Surrogate-model predictions

{"compound": "fcc palladium(100)/orthorhombic Pd3B(010)", "method": "ML-estimated r²SCAN+rVV10", "W_sep [J m⁻²]": 2.96}
{"compound": "Pm-3m CuAu3(100) on Fd-3m NdMg2(100)", "method": "ML-estimated r²SCAN+rVV10", "W_sep [J m⁻²]": 2.78}
{"compound": "P63/mmc Zr(0001) on Pm-3m ScF3(110)", "method": "ML-estimated r²SCAN+rVV10", "remark": "this method failed a lab check: work of separation", "W_sep [J m⁻²]": 1.26}
{"compound": "CuAu(101) on Mo-ended Mo3Si(001) (A15 structure)", "method": "ML-estimated r²SCAN+rVV10", "remark": "this method has passed no lab check, and failed one on pairs that react", "W_sep [J m⁻²]": 3.17}
{"compound": "cubic actinium dihydride (110)/tetragonal lead chlorofluoride (001)", "method": "ML-estimated r²SCAN+rVV10", "remark": "this method failed a lab check: work of separation", "W_sep [J m⁻²]": 0.69}
{"compound": "hexagonal carbon(0001)/trigonal silver subfluoride (10-10)", "method": "ML-estimated r²SCAN+rVV10", "W_sep [J m⁻²]": 0.4}
{"compound": "tin selenide (010) (Cmcm)/cubic thallium hexachloroplatinate (100)", "method": "ML-estimated r²SCAN+rVV10", "W_sep [J m⁻²]": 0.29}
{"compound": "tetragonal iron platinum (101)/thortveitite-type indium disilicate (010)", "method": "ML-estimated r²SCAN+rVV10", "remark": "this method failed a lab check: work of separation", "W_sep [J m⁻²]": 1.33}
{"compound": "rhombohedral SrSn2As2(0001)/tetragonal zirconia(100)", "method": "ML-estimated r²SCAN+rVV10", "remark": "this method failed a lab check: work of separation", "W_sep [J m⁻²]": 0.49}
{"compound": "orthorhombic Zr2Se(010)/fcc palladium(111)", "method": "ML-estimated r²SCAN+rVV10", "W_sep [J m⁻²]": 4.12}
{"compound": "fcc cobalt(111)/hexagonal SrIn2P2(0001)", "method": "ML-estimated r²SCAN+rVV10", "remark": "this method failed a lab check: work of separation", "W_sep [J m⁻²]": 2.17}
{"compound": "bcc sodium(100)/monoclinic SrGa4O7(110)", "method": "ML-estimated r²SCAN+rVV10", "remark": "this method failed a lab check: work of separation", "W_sep [J m⁻²]": 1.36}
{"compound": "I41/amd MoB(001) on P42/mnm SnO2(100)", "method": "ML-estimated r²SCAN+rVV10", "remark": "this method failed a lab check: work of separation", "W_sep [J m⁻²]": 2.51}
{"compound": "hexagonal zirconium(0001)/cubic cesium bromide (110)", "method": "ML-estimated r²SCAN+rVV10", "remark": "this method failed a lab check: work of separation", "W_sep [J m⁻²]": 0.64}
{"compound": "fcc silver(100)/tetragonal bismuth oxyiodide (001)", "method": "ML-estimated r²SCAN+rVV10", "remark": "this method failed a lab check: work of separation", "W_sep [J m⁻²]": 0.51}
{"compound": "sodium(110) bonded to lanthanum oxyorthosilicate (−101) (X1 oxyorthosilicate type)", "method": "ML-estimated r²SCAN+rVV10", "remark": "this method failed a lab check: a work of adhesion's change between two substrates", "W_sep [J m⁻²]": 0.54}
{"compound": "tetragonal V8N(110)/hexagonal indium nitride (10-10)", "method": "ML-estimated r²SCAN+rVV10", "remark": "this method failed a lab check: work of separation", "W_sep [J m⁻²]": 3.47}
{"compound": "cubic titanium nitride (100)/CrB-type tantalum monoboride (010)", "method": "ML-estimated r²SCAN+rVV10", "W_sep [J m⁻²]": 2.8}
{"compound": "Pt(111) on YPO4(100) (zircon structure)", "method": "ML-estimated r²SCAN+rVV10", "remark": "this method failed a lab check: a work of adhesion's change between two substrates", "W_sep [J m⁻²]": 0.85}
{"compound": "orthorhombic titanium monosilicide (001)/cubic zinc sulfide (111)A", "method": "ML-estimated r²SCAN+rVV10", "remark": "this method failed a lab check: work of separation", "W_sep [J m⁻²]": 1.4}
{"compound": "Pnma YF3(101) on R-3m NaYS2(0001)", "method": "ML-estimated r²SCAN+rVV10", "W_sep [J m⁻²]": 0.53}
{"compound": "Cu(001) on TiO2-ended SrTiO3(001) (cubic perovskite structure)", "method": "ML-estimated r²SCAN+rVV10", "remark": "this method failed a lab check: a work of adhesion's change between two substrates", "W_sep [J m⁻²]": 1.23}
{"compound": "hexagonal Zr5Si3(10-10)/tantalum nitride (10-11) (P-62m)", "method": "ML-estimated r²SCAN+rVV10", "W_sep [J m⁻²]": 3.67}
{"compound": "orthorhombic silver thiophosphate (010)/rhombohedral yttrium oxyfluoride (0001)", "method": "ML-estimated r²SCAN+rVV10", "W_sep [J m⁻²]": 0.38}